Surrogate-model predictions

crystal, functional, remark, work of separation [J/m²]
rhombohedral BiI3 (0001)/hexagonal ZnS (0001)A [4H polytype], estimated r²SCAN+rVV10, -, 0.56
trigonal Ag2F (01-11)/rhombohedral RbLuSe2 (10-14), estimated r²SCAN+rVV10, this method failed a lab check: work of separation, 0.94
hexagonal YCu5 (10-10)/hexagonal TaB2 (10-11), estimated r²SCAN+rVV10, -, 2.81
cubic Nb (110)/trigonal ThCu2P2 (0001), estimated r²SCAN+rVV10, this method failed a lab check: work of separation, 2.98
orthorhombic Pd3B (001)/orthorhombic Bi2S3 (100), estimated r²SCAN+rVV10, this method failed a lab check: work of separation, 1.02
rhombohedral KPrS2 (0001)/rhombohedral GeSb2Te4 (0001), estimated r²SCAN+rVV10, -, 0.32
cubic Sr3BiN (110)/tetragonal CaGeN2 (100), estimated r²SCAN+rVV10, -, 1.53
tetragonal V3S (101)/monoclinic MgV2O6 (001), estimated r²SCAN+rVV10, this method failed a lab check: work of separation, 2.3
hexagonal ScB2 (11-20)/SiO2 (110) (I-42d), estimated r²SCAN+rVV10, this method failed a lab check: work of separation, 2.49
P63/mmc Mg(0001) on P213 ZrOS(100), estimated r²SCAN+rVV10, this method failed a lab check: work of separation, 1.3
cubic TiRu (111)/orthorhombic Zr2Se (010), estimated r²SCAN+rVV10, -, 3.88
cubic HfB12 (111)/cubic LaMg3 (111), estimated r²SCAN+rVV10, -, 4.25
cubic VTc (110)/cubic La2Sn2O7 (100), estimated r²SCAN+rVV10, this method failed a lab check: work of separation, 1.91
cubic PbSe (100)/orthorhombic Na2PtO2 (010), estimated r²SCAN+rVV10, -, 0.75
cubic VRh3 (110)/rhombohedral CaSnF6 (01-12), estimated r²SCAN+rVV10, this method failed a lab check: work of separation, 0.98
tetragonal TiAl (101)/tetragonal BaTiO3 (100), estimated r²SCAN+rVV10, this method failed a lab check: work of separation, 2.24